Approximate values from a learned model for possibly hypothetical materials:

ML-r2SCAN+rVV10 with HSE06 band edges gives chalcopyrite MgGeAs2(001) on a cubic LaP(100) substrate a valence-band edge of MgGeAs2 above that of LaP of -0.03 eV. ML-r2SCAN+rVV10 with HSE06 band edges gives Fd-3m MgAl2O4(111) on P-3m1 Tm2O2S(0001) (remark: 4f levels left out) a valence-band edge of MgAl2O4 above that of Tm2O2S of -1.46 eV. ML-r2SCAN+rVV10 with HSE06 band edges gives cubic pyrochlore Ca2Nb2O7(110) on a cubic BaSnO3(100) substrate, lattice match 4 a valence-band edge of Ca2Nb2O7 above that of BaSnO3 of 0.95 eV. ML-r2SCAN+rVV10 with HSE06 band edges gives R-3 ZnPtF6(01-12) on Cmcm BaZnOS(110), fit 2 a valence-band edge of ZnPtF6 above that of BaZnOS of -2.81 eV. ML-r2SCAN+rVV10 with HSE06 band edges gives tetragonal SrTiN2(001) on a tetragonal SnO(001) substrate a valence-band edge of SrTiN2 above that of SnO of 0.10 eV. ML-r2SCAN+rVV10 with HSE06 band edges gives tetragonal CuGaTe2(110) on an orthorhombic WO3(100) substrate a valence-band edge of CuGaTe2 above that of WO3 of 2.88 eV. ML-r2SCAN+rVV10 with HSE06 band edges gives cubic PbS(110) on a cubic C(110) substrate a valence-band edge of PbS above that of C of 1.05 eV. ML-r2SCAN+rVV10 with HSE06 band edges gives cubic FeS2(100) on a cubic TiNiSn(110) substrate a valence-band edge of FeS2 above that of TiNiSn of -1.14 eV. ML-r2SCAN+rVV10 with HSE06 band edges predicts that monoclinic TaON(100) on a tetragonal CuAlS2(110) substrate has a valence-band edge of TaON above that of CuAlS2 of -1.69 eV. ML-r2SCAN+rVV10 with HSE06 band edges predicts that Pnma SnS(100) on Cc Ga2Se3(010) has a valence-band edge of SnS above that of Ga2Se3 of 0.44 eV. ML-r2SCAN+rVV10 with HSE06 band edges predicts that Cmce Ba2PdF6(100) on P31c Si3N4(10-10) has a valence-band edge of Ba2PdF6 above that of Si3N4 of -1.46 eV. ML-r2SCAN+rVV10 with HSE06 band edges predicts that Pnma TcP3(100) on Fd-3m ZnGa2O4(111) has a valence-band edge of TcP3 above that of ZnGa2O4 of 2.15 eV.